Approximate values from a learned model

orthorhombic MnNi14Ir (No. 38); ML-PBEsol+SOC; intrinsic resistivity at 300 K 12.3 uOhm cm
cubic LiCr2SiNiTe5 (No. 216); ML-GGA-PBEsol; intrinsic resistivity at 300 K 100 uOhm cm